Machine-learning estimates, not calculations

HfO2 (Pca21), substitutional Ca on the Hf site and substitutional Si on the Hf site side by side | estimated HSE06 | binding energy of the -4 complex: -0.23 eV